MnO₈Pt₃ [P3̄1m]
functional: ML-r2SCAN+U+rVV10
elastic shear modulus: 60 GPa

CdCoO₂ [P2₁/m]
functional: ML-r2SCAN+U and HSE06
total (electronic + ionic) dielectric constant: 14

a-Pr₀.₈Al₀.₂O₁.₅ gate dielectric on Si
functional: ML-r2SCAN with hybrid band edges
remark: a learned potential made the glass; this method failed a lab check; 4f levels left out
conduction band offset (barrier for electrons): 1.9 eV

Li₂O₆PtTe [Pnn2]
functional: ML-DFT (r2SCAN)
hole mass: 3 m_0

NiSbY [Pnma]
functional: ML-DFT (r2SCAN)
predicted energy band gap: 0.0 eV

HgMg₂Te₃ [P6₁]
functional: ML-r2SCAN+rVV10
CBM effective mass: 0.18 m_0

GaLuSe₅Sr₂ [Cmc2₁]
functional: ML-DFT (r2SCAN)
formation energy from the elements: -1.9 eV atom⁻¹

a-Pr₀.₇Ga₀.₃O₁.₅ gate dielectric on 4H-SiC
functional: ML-r2SCAN with hybrid band edges
remark: a learned potential made the glass; this method failed a lab check; 4f levels left out
conduction band offset (barrier for electrons): 0.0 eV

B₂₂Ba₂Fe₂Na [R3̄], (101̄4) slab
functional: an ML model of the study of adsorption in HSE06 (starting from r2SCAN's structures)
HSE06 ΔE_ads(O): -1.6 eV

CoCuF₅ [Immm]
functional: ML-hybrid DFT (HSE06)
high-frequency dielectric constant: 2.7

Tl6TaVS8 [P-43m]
functional: ML-DFT (r2SCAN)
electronic dielectric permittivity εel (r2SCAN meta-GGA): 6.3

Ba10Ca5Ge3Sb6 [Pnma]
functional: ML-r2SCAN+rVV10
predicted energy band gap: 0.7 eV

Ti5Sn3 [Pnnm]
functional: ML-DFT (r2SCAN)
intraband plasma frequency: 1.7 eV

Si₃Ge(112) [diamond structure (110)]/LaSeF(101̄0)
functional: ML-r2SCAN+rVV10
remark: this method failed a lab check
work per unit area to separate the interface into two free surfaces: 0.9 J m⁻²

AgCdCl₃ [C2/m]
functional: ML-hybrid DFT (HSE06)
predicted energy band gap: 3.5 eV

BaO₇Si₂Ti [C2]
functional: ML-DFT (r2SCAN)
hole mass: 3.1 m_0

As₄BeCdGe₂ [I4̄], H in an interstitial position
functional: an ML model of the study of a defect (r2SCAN, against HSE06's band edges)
remark: further charges may be stable
ΔHf of the defect at EF = E_VBM + Eg/2 in its most favorable growth limit: 1.8 eV

Si₅Tc₃Ti₃ [P2₁2₁2]
functional: ML-DFT (r2SCAN)
formation energy from the elements: -0.7 eV atom⁻¹

IrNb₃ [Pm3̄n]
functional: ML-DFT (r2SCAN)
electron-phonon resistivity at 300 K: 32 micro-ohm cm

a-Al₀.₈Nb₀.₂O₁.₇ gate dielectric on GaN
functional: ML-r2SCAN with hybrid band edges
remark: a learned potential made the glass; this method failed a lab check
conduction band offset (barrier for electrons): 1.9 eV

glassy S₀.₄₂As₀.₃₄Se₀.₁₄Sb₀.₁
functional: ML-r2SCAN+D3
remark: a learned potential made the glass
predicted bandgap energy with band tails omitted: 1.8 eV

FN₂Pd₂ [C2/c]
functional: ML-DFT (r2SCAN)
elastic shear modulus: 17 GPa

glassy W₀.₆₄Zr₀.₁₉Hf₀.₁₇O₂.₆₄
functional: ML-DFT (r2SCAN)
remark: a learned potential made the glass
static dielectric constant: 12

GeIrO₄ [I4₁md]
functional: ML-DFT (r2SCAN)
remark: without LO-TO splitting
ω_max(Γ): 799 cm^-1